compound & symmetry & functional & result \\
\hline
Ba2CuIr & R3m, No. 160 & ML-r²SCAN+rVV10 & ε_2 at 633 nm 12 \\
SrGd2ScAgF12 & P-1, No. 2 & ML-r2SCAN meta-GGA & strongest IR peak position 337 cm-1 \\
Cs2ThF6 & P-62m, No. 189 & ML-r²SCAN shifted to the HSE06 gap+SOC & lowest photon energy with direct absorption coefficient α_dir ≥ 10 μm⁻¹ 9.0 eV \\
Co3GaGe3 & C2, No. 5 & ML-r2SCAN meta-GGA & largest principal value of ω_p 2.4 eV \\